YBaF$_5$ (C2/c), F self-interstitial (F$_\text{i}$)
functional: ML-DFT-HSE06
remark: further charges may be stable
acceptor ionization energy (0/-1): 2.0 eV

Al$_2$ZnS$_4$ (I$\bar{4}$), S on the Zn site (SZn)
functional: ML-DD-RSH-CAM
remark: further charges may be stable
acceptor ionization energy (0/-1): 2.6 eV